Properties predicted by machine learning for real and hypothetical materials (not simulated directly).

According to ML-r²SCAN, WPd6In (P4/mmm, No. 123) has an incompressibility of 194 GPa.

According to ML-r²SCAN+U, KLuCoO3 (Cmcm, No. 63) (remark: without LO-TO splitting) has a highest phonon wavenumber at q = 0 (without LO–TO splitting) of 654 1/cm.

At the ML-r²SCAN+rVV10 level, Na9Sn3Te2Cl9 (P-3) shows an incompressibility of 23.4 GPa.

According to ML-r²SCAN+rVV10, monolayer phosphorene on CoSi2(110) has a Wad (unrelaxed) of 1.93 J/m².

According to ML-r²SCAN, a (101)-oriented Bi2SCl4 surface (I4/mcm, No. 140) has a specific surface energy of 0.10 J/m².

At the ML-r²SCAN+rVV10 with HSE06 band edges level, Tl on Sb's site in Sb2Te3 (R-3m) (remark: further charges may be stable) shows a (−1/0) defect level above the top of the valence band of 0.01 eV.

At the ML-r²SCAN level, HfCrAl4 (Pmma, No. 51) shows a plasma energy of 2.53 eV.

At the ML-r²SCAN+rVV10 level, a (111)-oriented ZnGaGeN3 surface (C222, No. 21) shows a specific surface energy of 2.44 J/m².